Estimates, from a fitted model

# ML-estimated ionization potential [eV]; ML-estimated E_g [eV]; ML-estimated melting temperature [K]; ML-estimated static permittivity
barium beryllium phosphide (BaBe2P2) is 3.9 1.17 1914 19.2
C5Cs2N5NaO5Zn is 6.7 5.17 677 5.2
CoAsS3 is 6.1 1.48 873 11.0
C0.25Ga0.75 is 4.9 1.05 902 21.5
Ba2V2H4O9 is 7.2 3.37 970 10.0
strontium zinc cadmium phosphide (SrZn1.97Cd0.03P2) is 4.8 1.67 1579 16.1